Machine-learning estimates, not calculations

Q: What does ML-predicted r2SCAN meta-GGA give for migration of the Sc_Ca–Va_Ca pair in fluorite-type CaF2 (charge state -1)?
A: The migration barrier is 2.53 eV.

Task: estimate the estimated HSE06 hybrid DFT result for the Y_Ga–Cd_Ga center in GaN.
Answer: binding energy (positive if they attract) (Cd_Ga(0) + Y_Ga(0) → Cd_Ga–Y_Ga(0)) 0.04 eV

Q: What does ML-HSE06 hybrid DFT give for the Sr_Ga–Mo_Ga center in beta-Ga2O3 (C2/m, monoclinic)?
A: The binding energy (positive if they attract) (Mo_Ga(0) + Sr_Ga(-1) → Mo_Ga–Sr_Ga(-1)) is 0.05 eV.

Q: What does estimated HSE06 hybrid DFT give for the Ni_i–Mg_Ga center in GaAs (remark: shallow levels aren't counted)?
A: The transition level above valence band (+1/0) is 0.37 eV.

Task: estimate the ML-predicted HSE06 hybrid DFT result for the Va_N–Lu_B center in h-BN (remark: shallow levels aren't counted).
Answer: transition level above valence band (0/-1) 4.05 eV

Task: estimate the ML-estimated r2SCAN meta-GGA result for Ni diffusing interstitially in GaP (charge state +2).
Answer: migration barrier 0.95 eV

Q: What does ML-estimated r2SCAN meta-GGA give for Si diffusing interstitially in corundum Al2O3 (charge state +2)?
A: The migration barrier is 2.6 eV.

Task: estimate the ML-estimated HSE06 hybrid DFT result for the N_i–S_O center in bixbyite In2O3.
Answer: binding energy (positive if they attract) (S_O(+4) + N_i(+2) → S_O–N_i(+6)) -0.84 eV

Q: What does ML-predicted r2SCAN meta-GGA give for Pd diffusing interstitially in ZnO (charge state +2)?
A: The migration barrier is 1.12 eV.

Q: What does ML-estimated HSE06 hybrid DFT give for the N_C–Al_Si center in 4H-SiC (P6_3mc, hexagonal)?
A: The binding energy (positive if they attract) (Fermi level at the conduction band's bottom) is 0.96 eV.

Task: estimate the estimated HSE06 hybrid DFT result for the P_i–F_P center in InP.
Answer: binding energy (positive if they attract) (F_P(+1) + P_i(0) → F_P–P_i(+1)) 2.21 eV

Task: estimate the surrogate r2SCAN meta-GGA result for Fe migration by the interstitial mechanism in HfO2 (P21/c) (monoclinic, charge 0).
Answer: migration barrier 2.34 eV